Estimates, from a fitted model

# ML-estimated atomic volume [Å³]; ML-estimated highest phonon frequency [cm-1]
TiCl3.9Br0.1 | 30.0, 486
CdH5C2SBr3O5 (P-1, triclinic) | 15.24, 3146
CoTmGe (P4/nmm) | 17.09, 265
KZrLiTe3 (Cmcm, orthorhombic) | 30.7, 282
La2TiCr4O17 | 14.60, 1001
LiNaO | 11.00, 465
CoAs2Se2O4 | 17.70, 710
C4N3PdH6F | 10.51, 3461
SmAgS2 | 22.3, 279
Nb2H6C2Te2Br8O | 22.2, 2253
Li0.072Ag0.528Ba0.48Nb0.52Si0.4O3 | 13.70, 1051
Yb8Cu7 | 23.5, 177
Mn0.6Mg0.4Co2 | 12.65, 327
AgSbCd2Se4 | 25.3, 204
TlH3C6N0.1Cl1.9O | 14.66, 3377
Ho3OsO7 | 12.70, 793